Wherever a method is named below, the value is a machine-learned estimate of what it would give, not a calculation or measurement. Some random noise has been added.

When the nearest-neighbour pair of the Be-on-Si substitution and an interstitial Fe atom in SiGe, ordered as zinc blende (the real alloy is random) is treated with estimated HSE06, the association energy (energy released on pairing, with all species neutral) is about 1.67 eV.
The estimated r2SCAN functional places the relaxed adhesion energy (work per area to split the interface, minimized over which surface keeps the impurity) for an interface holding N at a dose of 9.9e14 cm^-2 between Ni(001) and ZrO2(101) (tetragonal zirconia structure) (remark: not checked against measurements) at 0.1 J/m².
System: rock salt-type HfN(001) covered first with 1.2e15 F atoms per square centimetre and then with NiAl(110) (remark: this method has passed no lab check, and failed one on pairs that react); functional: estimated r2SCAN+rVV10; work of separation: about 0.6 J/m².
The estimated HSE06 data give the stepwise interstitial binding energy for the complex formed when one Ag atom in an interstitial position joins a dopant-vacancy complex of composition In3V in Ge (Fd-3m) (remark: all defects neutral) as 2.4 eV.
Our estimated HSE06 estimate of the pairing energy (isolated neutral defects minus neutral pair, positive if bound) for an extra N atom between lattice sites next to the Ag-on-Ge substitution in germanium is 0.9 eV.
Evaluating the total binding energy (neutral cluster relative to all its separate neutral parts, positive if bound) for the vacancy-centred Sn3AsV cluster in Si with estimated HSE06 gives 4.1 eV.
Density functional theory with estimated r2SCAN puts the segregation energy (final minus initial energy as the dopant leaves the semiconductor interior for the best interface site) for the amorphous HfO2/Ge(001) interface with interstitial Ni (remark: an idealized interface; a learned potential made the glass) at 0.09 eV.
Density functional theory with estimated r2SCAN puts the segregation energy per atom (most stable interface position minus a position inside the semiconductor) for the Cr interstitial at the boundary between Si(001) and a film of YZn (relaxed from COD 1541248) (remark: an idealized interface) at -2.4 eV.
With the estimated r2SCAN functional, the interface segregation energy (lowest-energy interface site minus semiconductor bulk site) for the Au2Ga/Si(110) heterointerface hosting In at a site normally held by Si (remark: an idealized interface) works out to -0.6 eV.
In this work, the pair stabilization energy (energy saved by combining two neutral defects into a neutral complex) for a complex of an extra Hf atom between lattice sites and the Cl_i defect at nearest-neighbour separation in Al2O3 (C2/m) at the estimated HSE06 level is 5.82 eV.
Estimated HSE06 puts the total cluster binding energy for a vacancy with one Te and three Bi on neighbouring lattice sites in Ge (remark: all defects neutral) at 6.8 eV.
Applied to an extra H atom between lattice sites in the first coordination shell of interstitial Zr in SiO2 (P3221), estimated HSE06 gives the pair binding energy (neutral charge states, negative if unbound) as 2.5 eV.
